Within ML-HSE06 with spin–orbit coupling, GaP/AlAs (substrate: GaP(001)) (remark: this method failed a lab check) is found to have a conduction band discontinuity ΔE_c (positive if higher in AlAs) of -0.5 eV.
Within ML-r2SCAN+rVV10, a cubic AlSb(110)/tetragonal Ca4Bi2O(001) stack (remark: this method failed a lab check) is found to have a separation work of 0.5 J m-2.
a cubic CaSe(100)/orthorhombic GdAlO3(110) stack was studied in ML-r2SCAN+rVV10 (remark: this method failed a lab check), where its separation work equals 0.9 J m-2.
Within ML-HSE06 with spin–orbit coupling, In0.25Ga0.75P/AlAs0.1875P0.8125 on In0.0625Al0.9375P(001) (remark: this method failed a lab check) is found to have a valence band discontinuity ΔE_v (positive if higher in In0.25Ga0.75P) of 0.5 eV.
Pr14Zr14Ag7Sn2Pt3 (Amm2) was studied in ML-r²SCAN, where its Drude plasma energy ħΩ_p equals 1.8 eV.
Within ML-r2SCANh, Sc2Ti4GeO13 (C2) is found to have a formation energy of -3.2 eV atom⁻¹.
Within ML-r2SCAN+rVV10, a (112) slab of As5AuSr8 (I-4, No. 82) is found to have a γ_surf of 0.8 J m-2.
A Sb_Ge center in CaGe2MgO6 (C2/c, No. 15) was studied in ML-HSE (remark: further charges may be stable), where its (+/0) level relative to the valence band maximum equals 3.6 eV.
Within ML-r²SCAN, Lu6O13Sr4 (Iba2, No. 45) is found to have a hole effective mass of 1.5 mₑ.
A (112) slab of As4CaGePbSn (Pmmm, No. 47) was studied in ML-r2SCAN+rVV10, where its γ_surf equals 0.6 J m-2.
AlAsSb (Sb fraction 0.5)/GaAsSb (Sb fraction 0.6875) (substrate: ZnSe(001)) was studied in ML-HSE06 with spin–orbit coupling (remark: this method failed a lab check), where its conduction band discontinuity ΔE_c (positive if higher in GaAs0.3125Sb0.6875) equals 0.2 eV.
Within ML-r²SCAN, Ti2Ga3 deposited on CdTe(001) is found to have a specific interfacial energy of 0.8 J m-2.